# Estimates from a network trained on simulations for possibly hypothetical materials (not first-principles results)

ML-r2SCAN predicts that a-HfO<sub>2</sub> covered by MgPb (remark: a learned potential made the glass) has an ideal work of separation with unrelaxed surfaces of 1.54 J/m^2.
ML-r²SCAN+D3 predicts that amorphous Ge17Ga13As7Se22Si41 (remark: a learned potential made the glass) has an energy of formation of -0.23 eV atom⁻¹.
ML-r2SCAN predicts that trigonal Nd<sub>12</sub>Mg<sub>45</sub>ScCo [P3m1] has a shear modulus G of 21.4 GPa.
ML-HSE06 gives triclinic Li<sub>5</sub>VO<sub>5</sub> [P-1] an E<sub>f</sub> of -2.24 eV atom⁻¹.
ML-r2SCAN predicts that a (0001) slab of rhombohedral SmGeO [R-3m] (remark: 4f levels left out) has an ionization energy of 3.01 eV.
ML-HSE06 predicts that a N<sub>Se</sub> center in kesterite Ag<sub>2</sub>ZnSiSe<sub>4</sub> (remark: further charges may be stable) has a (+1/0) charge transition level above the VBM of 0.01 eV.
ML-r²SCAN+rVV10 predicts that Fe(110) on a Mo-terminated Mo<sub>3</sub>Si(001) substrate (remark: this method failed a lab check) has a W<sub>sep</sub> of 4.17 J/m^2.
ML-r2SCAN gives Hf2ZnGa [P4/mmm] an E<sub>f</sub> of -0.33 eV atom⁻¹.